Note: every value here is a machine-learned estimate of the named method's result; none was calculated or measured. Some random noise has been added.

For the pair binding energy (neutral charge states, negative if unbound) of one Hf atom in an interstitial position adjacent to the Co-on-Ge substitution in germanium, ML-predicted HSE06 yields about 2.5 eV.
For an interstitial W atom added to a monovacancy with four N substituted in its first shell in Si (remark: all defects neutral), ML-predicted HSE06 gives the stepwise interstitial binding energy as about 0.1 eV.
We consider the vacancy-dopant cluster Zn4V in germanium (remark: all defects neutral), for which the ML-predicted HSE06 cumulative binding energy is 3.56 eV.
In the ML-predicted HSE06 description of H at an interstitial site directly beside the Au-on-Si substitution in SiGe (remark: all defects neutral), the defect-pair binding energy is 1.4 eV.
System: a complex of one vacancy and three Te on adjoining lattice sites in Si (Fd-3m) after capturing the Mn_i defect (remark: all defects neutral); functional: ML-predicted HSE06; interstitial-to-cluster binding energy: about 0.7 eV.
